Estimates for ideal, clean interfaces

Q: What does surrogate r2SCAN+rVV10 give for a Zr$_2$Si(001)/bcc W(110) stack?
A: The ideal work of separation (W$_{sep}$) is 4.78 J/m².

Q: What does surrogate r2SCAN+rVV10 give for an Au(111)/Bi$_2$Al$_4$O$_9$(010) stack (remark: this method failed a lab check: work of separation)?
A: The ideal work of separation (W$_{sep}$) is 0.38 J/m².

Q: What does surrogate r2SCAN+rVV10 give for a Pt$_2$B(0001)/NiGe(011) stack?
A: The ideal work of separation (W$_{sep}$) is 2.81 J/m².

Q: What does surrogate r2SCAN+rVV10 give for a Ta$_3$AlC$_2$(0001)/TlAlF$_4$(001) stack (remark: this method failed a lab check: work of separation)?
A: The ideal work of separation (W$_{sep}$) is 0.62 J/m².

Task: estimate the surrogate r2SCAN+rVV10 result for Pm-3m YbPd(110) on P4/mmm MnGa(001).
Answer: ideal work of separation (W$_{sep}$) 2.59 J/m²

Q: What does surrogate r2SCAN+rVV10 give for Sc(0001) on Sr-ended SrZrO3(101) (orthorhombic perovskite structure) (remark: this method failed a lab check: a work of adhesion's change between two substrates)?
A: The separation work is 1.45 J/m².

Q: What does surrogate r2SCAN+rVV10 give for Pnma Co2Si(001) on I-42d CdSnAs2(101) (remark: this method failed a lab check: work of separation)?
A: The ideal work of separation (W$_{sep}$) is 1.85 J/m².

Q: What does surrogate r2SCAN+rVV10 give for an YGa$_2$(11$\bar{2}$0)/InSe(0001) [P6$_3$/mmc] stack (remark: this method failed a lab check: work of separation)?
A: The ideal work of separation (W$_{sep}$) is 0.48 J/m².